Surrogate-model predictions

[ML-estimated HSE06] monoclinic ZrO2, Be in place of one Zr atom beside Ba substituting for Zr: binding energy (positive if they attract) (Fermi level at the host's own trapped hole's level) = 0.96 eV
[ML-estimated HSE06] α-quartz SiO2 [P3221], substitutional hafnium on the silicon sublattice paired with a tellurium atom occupying an oxygen site: binding energy (positive if they attract) (Hf_Si(0) + Te_O(-1) → Hf_Si–Te_O(-1)) = 0.94 eV
[ML-estimated HSE06] 4H-SiC [P63mc], Br_Si-N_C complex: association energy for Br_Si(0) + N_C(+1) → Br_Si–N_C(+1) = 1.14 eV
[surrogate HSE06] sapphire (Al2O3), tellurium at an oxygen site next to an extra, interstitial fluorine atom: binding energy of the neutral pair = 1.58 eV
[ML-predicted HSE06] bulk 2H-MoS2, Cu on Mo's site next to O on S's site: binding energy for E_F pinned at mid-gap = 0.34 eV
[ML-HSE06] α-Ge, Ni interstitial paired with S at a site normally held by Ge at nearest-neighbour distance: fixed-charge binding energy (q = 0) = 0.46 eV
[ML-HSE06] hexagonal BN, B_N-Sr_B pair: charge-conserving binding energy for B_N(-1) + Sr_B(-1) → B_N–Sr_B(-2) = -0.07 eV
[estimated HSE06] bixbyite In2O3, Al replacing an In atom next to Sr replacing an In atom: binding energy (positive if they attract) (Al_In(0) + Sr_In(0) → Al_In–Sr_In(0)) = 0.59 eV
[ML-estimated HSE06] monoclinic HfO2, iodine atom occupying an oxygen site beside fluorine replacing an oxygen atom: complex binding energy with E_F at the host's own trapped hole's level = -1.03 eV
[surrogate HSE06] wurtzite GaN, one Ga atom in an interstitial position and interstitial Na side by side: complex binding energy for total charge +2 = -0.15 eV
[surrogate HSE06] bulk 2H-WSe2, P_W-Li_i pair: binding energy when E_F lies at the conduction band's bottom = 0.64 eV
[ML-predicted HSE06] bromellite (BeO), La substituting for Be immediately neighbouring an interstitial N atom: binding energy (positive if they attract) (La_Be(+1) + N_i(-3) → La_Be–N_i(-2)) = 3.35 eV
[ML-predicted HSE06] beta-Ga2O3 [C2/m], C_O-Sc_Ga pair: binding energy (positive if they attract) (C_O(+2) + Sc_Ga(0) → C_O–Sc_Ga(+2)) = -0.15 eV
[surrogate HSE06] rutile GeO2, complex of Y at a Ge site and a Zr atom occupying a Ge site: neutral complex dissociation energy = 0.18 eV
[surrogate HSE06] Hf0.5Zr0.5O2 in hafnia's polar orthorhombic form, with Hf and Zr in alternate (001) planes, Y occupying one Hf site and the Hf monovacancy side by side: energy released by the reaction Y_Hf(0) + v_Hf(0) → Y_Hf–v_Hf(0) = 0.86 eV
[surrogate HSE06] ZB GaAs, substitutional barium on the gallium sublattice next to substitutional hafnium on the gallium sublattice: binding energy (positive if they attract) (between neutral defects) = 1.39 eV
[surrogate HSE06] zinc-blende ZnSe, nearest-neighbor pair of a Be interstitial and Lu at a Zn site: Fermi-level-dependent binding energy at mid-gap = -0.72 eV
[ML-estimated HSE06] MgO [Fm-3m], O vacancy as a nearest neighbour of an empty Mg lattice site: pair binding energy at total charge -2 = 0.02 eV
[estimated HSE06] crystalline InGaZnO4, with Ga and Zn ordered in rows, substitutional beryllium on the indium sublattice beside an Al_Zn substitution: energy gain upon Al_Zn(+1) + Be_In(0) → Al_Zn–Be_In(+1) = 0.09 eV
[estimated HSE06] zinc-blende SiGe [F-43m], complex of a B atom occupying a Ge site and a Ni_i interstitial, an ordered alloy: binding energy associated with B_Ge(-1) + Ni_i(0) → B_Ge–Ni_i(-1) = 0.18 eV